Output of a DFT surrogate for possibly hypothetical materials (not first-principles results)

When YAl(BO3)2 (space group Ibam) is calculated with ML-r2SCAN+rVV10, the predicted bandgap is 5.58 eV.

We ran ML-r2SCAN+rVV10 on Ce4LiTe3 (cerium lithium telluride) (space group Cmmm) and found that its predicted bandgap is 0.00 eV.

When Cd2SnSb2Te (space group Pm) is calculated with ML-r2SCAN+rVV10, the predicted bandgap is 0.12 eV.

When Fe2Cu2O5 (iron copper oxide) (space group Pbcm) is calculated with ML-r2SCAN+rVV10, the predicted bandgap is 0.72 eV.